A fitted model's guesses for possibly hypothetical materials

a-Al$_2$O$_3$ with a crystalline Zr$_3$MoC$_4$ overlayer by ML-DFT (r2SCAN) (remark: a learned potential made the glass; this method failed a lab check) => metal gate effective work function 3.91 eV
Pm-3m CoAl(110) on R3m ZrCl2(0001) by ML-r2SCAN+rVV10 with HSE06 band edges (remark: this method failed a lab check) => Schottky barrier to the conduction band 1.16 eV
KNbO$_3$/K$_{0.5}$Ag$_{0.5}$Ta$_{0.75}$Sb$_{0.25}$O$_3$ heterostructure on YLuO$_3$(001) by an ML model of a dielectric-dependent hybrid+SOC (remark: this method failed a lab check) => valence band offset ΔE$_v$ (positive if lower in K$_{0.5}$Ag$_{0.5}$Ta$_{0.75}$Sb$_{0.25}$O$_3$) 0.18 eV
Pd$_3$B in contact with BP(001) by ML-DFT (r2SCAN) => interfacial energy γ 0.82 J/m2
Li$_5$Y$_8$Sn$_3$Ru$_3$ (R3) by ML-DFT (r2SCAN) => plasma energy ħω_p 1.63 eV
B-terminated rhenium diboride-structured ReB$_2$(0001)–W(110) interface by ML-r2SCAN+rVV10 (remark: this method failed a lab check) => interface separation energy 4.86 J/m2
Heusler Co$_2$FeGa(100) with a fcc Pt(100) overlayer, coincidence cell 2 by ML-r2SCAN+rVV10 (remark: this method failed a lab check) => work of separation per unit area 5.55 J/m2
YVO$_3$ (Cmc2$_1$) by ML-DFT (r2SCAN) => formation energy -3.25 eV per atom
Cu$_{12}$Sn$_2$Sb$_2$Te$_4$S$_{21}$ (P2$_1$/c) by ML-DFT (r2SCAN) => m$_h$* 1.84 m_0
ScAuSn (F$\bar{4}$3m), Au–Sn antisite pair, charge: 0 by ML-DFT (r2SCAN) => formation energy of a close antisite pair 3.07 eV
Hf$_3$MgNpTaN$_6$ (I4mm) by ML-DFT-PBEsol => formation energy -1.53 eV per atom
ZnCdSe (Zn content 56.25%)/InAlAs (In content 62.5%) heterostructure on Zn$_{0.625}$Cd$_{0.375}$Se(001) by ML-HSE06+SOC (remark: this method failed a lab check) => conduction band offset ΔE$_c$ (positive if lower in Zn$_{0.5625}$Cd$_{0.4375}$Se) 0.14 eV
TiSnO$_3$ (P2$_1$/m), substitutional Ta on the O site (Ta$_{O}$) by ML-r2SCAN+rVV10 with HSE06 band edges (remark: further charges may be stable) => (0/+) thermodynamic transition level above the valence band edge 1.65 eV
a-Ti$_{0.9}$Sn$_{0.1}$O$_{1.9}$/InSb gate stack by ML-r2SCAN with hybrid band edges (remark: a learned potential made the glass; this method failed a lab check) => conduction band offset (CBO, Ti$_{0.9}$Sn$_{0.1}$O$_{1.9}$ relative to InSb) 1.73 eV
cubic PmPo(100) with a hexagonal Ti$_2$AlC(0001) overlayer by ML-r2SCAN+rVV10 (remark: this method failed a lab check) => work of separation per unit area 2.22 J/m2
monoclinic double perovskite Sr$_2$InNbO$_6$, substitutional Mg on the In site (Mg$_{In}$) by ML-r2SCAN with HSE06 band edges (remark: further charges may be stable) => acceptor ionization energy (-/0) 0.93 eV
Sr3CaCuNi3Mo4O16 (Pna21) by ML-HSE06, on the structure from r2SCAN+U => optical dielectric constant 5.73
AgCu$_2$BO$_4$ (I$\bar{4}$2m) by ML-DFT (r2SCAN) => bulk modulus B$_0$ 160 GPa
Li$_2$TiVO$_4$ (R$\bar{3}$m) by ML-PBEsol+U => optical dielectric constant 7.66
HfS$_2$ monolayer/NbN(100) by ML-r2SCAN+rVV10 with HSE06 band edges (remark: this method failed a lab check) => Schottky barrier to the conduction band 0.25 eV
amorphous SiSb (atomic ratio Si:Sb = 14:86) by an ML model of a learned potential => dens. 5.43 g/cc
ScVPt$_2$Sn$_2$ (P2$_1$/c) by ML-DFT (r2SCAN) => predicted energy band gap 0.38 eV
Sr5P2O2 (Ima2), (010) surface by ML-DFT (r2SCAN) => VBM depth below vacuum 2.27 eV
ZrB$_2$Ga$_4$(101) surface (I4/mmm) by ML-DFT (r2SCAN) => r²SCAN ΔE$_{ads}$(F) -1.25 eV
Mg6Zr8Ge3Ir7 (P4/mbm) by ML-DFT (r2SCAN) => intrinsic resistivity at 300 K 95 micro-ohm cm
Pb2HSbO6 (C2/c) by ML-DFT (r2SCAN) => CBM effective mass 0.67 m_0
NiCoPO4 (Pnma) by ML-r2SCAN+U and HSE06 => optical dielectric constant 3.46
ZrPt$_3$ in contact with ZnSe(110) by ML-DFT (r2SCAN) => interfacial energy γ 1.22 J/m2
InMnNS (Pca2$_1$) by ML-DD-r2SCANH with spin-orbit coupling => predicted energy band gap 1.71 eV
a-HfO$_2$ with a Mn overlayer by ML-DFT (r2SCAN) (remark: a learned potential made the glass) => unrelaxed W$_{sep}$ 2.91 J/m2
a-HfO$_2$ with a largely disordered BeMo overlayer by ML-DFT (r2SCAN) (remark: a learned potential made the glass; this method failed a lab check) => metal gate effective work function 3.89 eV
Li$_2$ZnSiS$_4$(010) surface (Pmn2$_1$) by ML-DFT (r2SCAN) => VBM depth below vacuum 5.93 eV